Estimated by a model fitted to DFT

We ran surrogate HSE06 hybrid DFT on a V_Al-Sc_Al pair in α-Al2O3 [R-3c] (remark: shallow levels aren't counted) and found that its trap depth Ec − Et (1-/2-) is 6.3 eV. We ran estimated HSE06 hybrid DFT on F on O's site next to P on Be's site in wurtzite BeO [P63mc] (remark: shallow levels aren't counted) and found that its trap depth Ec − Et (4+/2+) is 7.39 eV. We ran ML-estimated HSE06 hybrid DFT on Mn on Al's site next to Mn on Al's site in wurtzite AlN [P63mc] (remark: shallow levels aren't counted) and found that its trap depth Ec − Et (1+/0) is 4.36 eV. We ran ML-predicted HSE06 hybrid DFT on Ag on Y's site next to B on Y's site in cubic Y2O3 [Ia-3] (remark: shallow levels aren't counted) and found that its trap depth Ec − Et (1-/2-) is 3.62 eV.